* a-SiO2/a-HfO2 (oxide layer: 75% Mg + 25% Mo): ML-r²SCAN (remark: a learned potential made the glass; this method failed a lab check; the HfO2 is largely crystalline) threshold shift -0.279 V
* amorphous Se10Si21Te69: an ML model of a learned potential density 4.63 g/cm³
* Lu5Te6S2 (P4_332), (110) surface plane: ML-r²SCAN+rVV10 surface energy 0.55 J/m2
* cubic BaZrO3(100)/tetragonal BaTiO3(110) junction, coincidence cell 2: ML-r²SCAN+rVV10 with HSE06 band edges valence offset (film less substrate) 0.30 eV
* Y4Sc6Al3Mo6Rh2 (P2/m), (001) surface: ML-PBEsol work function 3.27 eV
* Fe3Si/Si(100) stack, with segregated Bi: ML-r²SCAN interface energy 2.20 J/m²
* Pm-3m YAg(100) on I4/mmm Ba2SnO4(001): ML-r²SCAN+rVV10 with HSE06 band edges (remark: this method failed a lab check) electron barrier 0.26 eV
* Be2Si2SbAs3 (C2): ML-r²SCAN mean electron mass 0.34 m_e
* Rh3IrZn2 (P4/mmm): ML-r²SCAN bulk modulus 229 GPa
* GeSeS (P2_1/c), Ge-site P (P_Ge): ML-HSE06 (remark: further charges may be stable) transition level above valence band (0/-1) 1.81 eV
* InSb0.0625As0.9375/In0.8125Al0.1875As0.3125Sb0.6875 interface, (001) orientation, at the in-plane lattice constant of GaSb: ML-HSE06 with spin–orbit coupling (remark: this method failed a lab check) hole barrier from the first layer into the second -0.47 eV
* Hf in Ag at 750 K: ML-r²SCAN free energy of segregation to grain boundaries -0.08 eV